All results below come from a machine-learned surrogate that estimates what the named method would give; none is a calculation or measurement. Some random noise has been added.

For reference, the surrogate r2SCAN work of adhesion (energy per area to part the interface into relaxed surfaces, leaving the impurity where the energy is lower) for AlN(10-10) coated with Bi(0001), with 8.3 atoms of C per square nanometre at the boundary (remark: not checked against measurements) is 0.5 J m-2.
When VGe2 on Si(111) with interstitial Ag at the interface (remark: an idealized interface) is treated with surrogate r2SCAN, the dopant segregation energy is -2.1 eV.
The relaxed adhesion energy (work per area to split the interface, minimized over which surface keeps the impurity) obtained with surrogate r²SCAN+rVV10 for the CuAu(101)/C54-structured TiSi2(111) junction incorporating 3.0 atoms of Mg per square nanometre (remark: this method has passed no lab check, and failed one on pairs that react) is 2.11 J m-2.
System: the SnV cluster in diamond-cubic Ge (Fd-3m, no. 227) after capturing a single Ta interstitial (remark: all defects neutral); functional: surrogate HSE06; stepwise interstitial binding energy: 2.7 eV.
In the case of the vacancy–nickel complex (V_O–Ni_Al) in rhombohedral AlLaO3 (R-3c), the binding energy of the complex for neutral pair from neutral constituents (isolated defects minus complex) from surrogate HSE06 is 2.3 eV.
Q: What is the surrogate HSE06 total complex binding energy (summed formation energies of the neutral constituents minus that of the neutral cluster) for a vacancy whose nearest neighbours include one Sn and three Ga in diamond-cubic Ge (Fd-3m)? A: 2.7 eV.
The table lists the surrogate r2SCAN interfacial segregation energy (energy at the preferred interface site, taking the semiconductor interior as zero) for the Ge_Si substitutional defect at the interface between amorphous SnO2 and Si(001) (remark: an idealized interface; a learned potential made the glass) as about -0.2 eV.
The surrogate r²SCAN+rVV10 relaxed interfacial work of separation for the W(110)/ThO2(111) junction incorporating 2.8e14 atoms/cm² of H (remark: this method failed a lab check: a work of adhesion's change between two substrates) is 1.49 J m-2.
With exchange and correlation described by surrogate HSE06, the pair binding strength (energy by which the neutral pair lies below its separate neutral constituents) for the 1NN complex of Co substituting for Mo with an added Ag atom on top of the layer in single-layer MoSe2 is about 1.76 eV.
With exchange and correlation described by surrogate HSE06, the pair binding energy for neutral pair from neutral constituents (positive means attraction) for a complex of a nickel interstitial defect and a vanadium interstitial defect in theta-alumina is about 0.32 eV.
The value we adopt for the surrogate HSE06 complex binding energy (neutral pair from neutral constituents, > 0 is attractive) of a pair made of interstitial gold and interstitial fluorine (Auᵢ–Fᵢ) in hexagonal La₂O₃ (No. 164) is 1.7 eV.
Our surrogate r2SCAN estimate of the relaxed work of separation (cost per unit area of detaching the film, with the impurity on the more favourable face) for the interface between W(110) and IrO2(100) containing 7.1e14 atoms/cm² of Cr (remark: not checked against measurements) is about 3.02 J m-2.
Entry for the Ag(001)-on-tungsten carbide-structured TaN(10-10) interface carrying an amount of N equivalent to 0.55 ML (remark: not checked against measurements): surrogate r2SCAN interfacial work of separation (both surfaces relaxed, impurity retained by the one that binds it more strongly) = 1.12 J m-2.
